A fitted model's guesses (not simulated directly)

According to ML-DD-r2SCANH, Te₆MoWO₂₄ in R3̄, #148 has an estimated electronic band gap of 3.80 eV.

At the ML-DFT (r2SCAN) level, a stack with a mixed oxide of lithium (75%) and zirconium (25%) between amorphous SiO₂ and amorphous HfO₂ (remark: a learned potential made the glass; this method failed a lab check; the HfO2 is largely crystalline) shows a Vth change of -0.739 V.

At the ML-DFT-PBEsol level, La₃Cu₆SiAu₂ in R3̄m, #166 shows a room-temperature resistivity of 57 uOhm cm.

According to ML-r2SCAN+rVV10, CsNbWN₄ in R3̄m, #166 has a formation energy of -0.78 eV atom⁻¹.

According to ML-DFT (r2SCAN), amorphous iron-calcium-zirconium-phosphorus (66 at.% Fe, 16 at.% Ca, 9 at.% Zr and 9 at.% P) (remark: a learned potential made the glass) has an energy of formation of -0.03 eV atom⁻¹.

At the ML model of the study of a defect (r2SCAN, against HSE06's band edges) level, the point defect Mn_Cu in Cu₂ZnSiTeSe₃ in Cm, #8 (remark: further charges may be stable) shows a defect formation energy (DFE) with EF at the center of the band gap, under defect-favoring growth conditions of 0.75 eV.

At the ML-DFT (r2SCAN) level, Mg₂PdAu₅(010) surface in Pbam, #55 shows a vacuum work function of 4.59 eV.

According to ML-DFT (r2SCAN), Ba₃MoN₄(101̄) surface in C2/c, #15 (from the bulk band edges) has an ionization potential (IP) of 2.32 eV.

At the ML-DFT (r2SCAN) level, gadolinia(0001) surface in P3̄m1, #164 shows an ionization potential (IP) of 6.26 eV.

At the ML-r2SCAN with HSE06 band edges level, PdSb2 on Ge(001) (remark: this method failed a lab check) shows an n-type SBH of 0.69 eV.

At the ML-r2SCAN+rVV10 level, non-crystalline Si:H (10 at.% H, 2.698 g/cm3) (remark: a learned potential made the glass) shows an E of 140 GPa.

According to ML-DFT (LDA), Sr₂Pd₃Si₂(131) surface in C2/m, #12 has a surface energy per unit area of 1.02 J/m^2.

At the ML-HSE06 + SOC level, the GaAs₁₋ₓSbₓ (x = 0.0625)/In₀.₁₈₇₅Al₀.₇₅Ga₀.₀₆₂₅As₀.₆₈₇₅Sb₀.₃₁₂₅ interface, pseudomorphic on Si₀.₇₅Ge₀.₂₅(001) (remark: this method failed a lab check) shows a conduction-band offset (In₀.₁₈₇₅Al₀.₇₅Ga₀.₀₆₂₅As₀.₆₈₇₅Sb₀.₃₁₂₅ minus GaAs₀.₉₃₇₅Sb₀.₀₆₂₅) of -0.04 eV.

According to ML-DFT (r2SCAN), Sc₂Mo₇C₉ in P6̄m2, #187 has a K0 of 313 GPa.

According to ML-DFT (r2SCAN), Cs₁₁BaYZr₅P₁₂ in P1, #1 (remark: without LO-TO splitting) has a highest Γ-point phonon frequency of 395 cm-1.

At the ML-r2SCAN+rVV10 level, Cs₃MnO₃ in P1̄, #2 shows a G of 12.2 GPa.

According to ML-r2SCAN+rVV10, a tetragonal WSi₂(001)/tetragonal Ca₂ZnN₂(001) junction (remark: this method failed a lab check) has a work per unit area to separate the interface into two free surfaces of 1.56 J/m^2.

At the ML-hybrid DFT (HSE06) level, PbAsO₂At in C2/c, #15 shows an estimated electronic band gap of 2.58 eV.

At the ML-DFT (r2SCAN) level, a stack with a mixed oxide of phosphorus (75%) and praseodymium (25%) between amorphous SiO₂ and amorphous HfO₂ (remark: a learned potential made the glass; this method failed a lab check; the HfO2 is largely crystalline) shows a Vth change of -0.513 V.

At the ML-r2SCAN+rVV10 level, non-crystalline gallium-germanium-tellurium-selenium (21 at.% Ga, 27 at.% Ge, 24 at.% Te and 28 at.% Se) (remark: a learned potential made the glass) shows an energy of formation of -0.23 eV atom⁻¹.

At the ML-DFT (r2SCAN) level, TaCo₄Al₃ in I4/mmm, #139 shows a formation energy of -0.49 eV atom⁻¹.

At the ML-r2SCAN+rVV10 with HSE06 band edges level, cubic Sr₃SnO(100) on tetragonal Ga₂Te₅(101) (remark: this method failed a lab check) shows an n-type SBH of 0.46 eV.

According to ML-DFT (r2SCAN), Sr₂MnN₃ in Cmce, #64 has a formation energy of -0.93 eV atom⁻¹.

According to ML-DFT (r2SCAN), AgTlBaF6 in P-31c has an effective mass of a hole (m*h) of 19.7 m_e.